# Approximate values from a learned model for possibly hypothetical materials

1. BaSr2In6O12 (P-6): ML-DFT-r2SCAN vibrational free energy (100 K) 52.2 meV/atom
2. RaRuO3 (radium ruthenium oxide) (P6_3/mmc, no. 194): ML-DFT-r2SCAN vibrational free energy (100 K) 50.2 meV/atom
3. Ta4Mn2PbS16 (tantalum manganese lead sulfide) (C2/m, no. 12): ML-r2SCAN+rVV10 vibrational free energy (100 K) 39.6 meV/atom
4. Y2ZrSe5 (yttrium zirconium selenide) (Pnma, no. 62): ML-r2SCAN+rVV10 vibrational free energy (100 K) 22.6 meV/atom
5. Cs3Tb2Br9 (P3m1): ML-r2SCAN+rVV10 vibrational free energy (100 K) 2.4 meV/atom
6. ordered SnTe0.5S1.5 (Pm, no. 6): ML-r2SCAN+rVV10 vibrational free energy (100 K) 27.4 meV/atom
7. K4CdHgC4O12 (P21): ML-DFT-r2SCAN vibrational free energy (100 K) 84.7 meV/atom
8. MgTi4(NO4)6 (R-3, no. 148): ML-DFT-r2SCAN vibrational free energy (100 K) 99.8 meV/atom
9. Si2Ag2H5F5 (C2, no. 5): ML-DFT-r2SCAN vibrational free energy (100 K) 118.0 meV/atom
10. In4Te3O3 (Cm): ML-r2SCAN+rVV10 vibrational free energy (100 K) 29.0 meV/atom
11. Sr3BiO3Cl3 (Pnma, no. 62): ML-r2SCAN+rVV10 vibrational free energy (100 K) 33.6 meV/atom
12. LaNbO4 (I41md): ML-r2SCAN+U vibrational free energy (100 K) 58.0 meV/atom
13. CsCaInO3 (cesium calcium indium oxide) (Cmcm, no. 63): ML-DFT-r2SCAN vibrational free energy (100 K) 44.2 meV/atom
14. Tl2ZnGeTe4 (I-42m, no. 121): ML-r2SCAN+rVV10 vibrational free energy (100 K) 3.9 meV/atom
15. Pt2GeS6 (P-1): ML-r2SCAN+rVV10 vibrational free energy (100 K) 43.4 meV/atom
16. LiLa3GeS7 (Imm2): ML-DFT-r2SCAN vibrational free energy (100 K) 33.9 meV/atom